Read every value below as a machine-learned estimate of what the stated method would give, not as a calculation or measurement. Some random noise has been added.

For the Au(111)/WO3(001) (monoclinic tungsten trioxide type) interface with 3.7 atoms of Mn per square nanometre (remark: not checked against measurements), estimated DFT-r2SCAN gives the work of separation as 0.5 J m-2.
We consider the Ca(111)-on-Al-terminated Ti2AlC(0001) (211 MAX type) interface carrying 1.0e15 atoms/cm² of B (remark: not checked against measurements), for which the estimated DFT-r2SCAN work of separation is 1.5 J m-2.
This section concerns the Cu(001)-on-W2C(111) (ζ-Fe2N type) interface carrying 6.1 atoms/nm² of C (remark: not checked against measurements), whose relaxed work of separation in estimated DFT-r2SCAN is 2.3 J m-2.
For an interface holding 8.0e14 F atoms per square centimetre between Cu(001) and ZnO(10-10) (wurtzite type) (remark: this method failed a lab check: a work of adhesion's change between two substrates), the relaxed adhesion energy (work per area to split the interface, minimized over which surface keeps the impurity) at the estimated r2SCAN+rVV10 level of theory is 1.1 J m-2.
Our estimated DFT-r2SCAN estimate of the work of separation (relaxed, with the impurity staying on whichever surface gives the lower energy) for a layer of Al3Sc(111) on a substrate of WSi2(001) (molybdenum disilicide type) with 0.92 ML of N sandwiched between them (remark: not checked against measurements) is about 1.43 J m-2.
Evaluating the work of separation for the Y(0001)-on-HfO2(210) (polar orthorhombic hafnia structure) interface carrying H impurities at 9.6e14 cm⁻² (remark: this method failed a lab check: a work of adhesion's change between two substrates) with estimated r2SCAN+rVV10 gives 2.3 J m-2.
Estimated DFT-r2SCAN predicts the work of separation after relaxation for an interface holding 10.2 atoms/nm² of H between Ag(001) and IrO2(101) (rutile type) (remark: not checked against measurements) to be about 1.0 J m-2.
Question: For an interface holding Cl at 5.7 atoms per nm² between Pd(001) and C-terminated WC(0001) (tungsten carbide type) (remark: not checked against measurements), what is the separation energy per unit area (after relaxation, impurity kept on the side that minimizes the energy) in estimated DFT-r2SCAN? Answer: 1.7 J m-2.
Note that the estimated r2SCAN+rVV10 relaxed separation work for the Al(001)/HfC(110) (rock salt type) interface after the addition of N at a coverage of 1/3 ML (remark: this method has passed no lab check, and failed one on pairs that react) is 2.91 J m-2.
The short answer is that the estimated DFT-r2SCAN film-substrate work of separation (including relaxation, with the impurity remaining on the surface where it is more stable) for Al3Sc(111) on MgF2(110) (rutile type) with 9.3 Mn atoms per square nanometre where the two meet (remark: not checked against measurements) is 0.4 J m-2.
With the estimated r2SCAN+rVV10 functional, the relaxed work of adhesion for Ta(110) on HfO2(-111) (baddeleyite structure) with Mg at an areal density of 9.2 nm^-2 where the two meet (remark: this method failed a lab check: a work of adhesion's change between two substrates) works out to 1.53 J m-2.
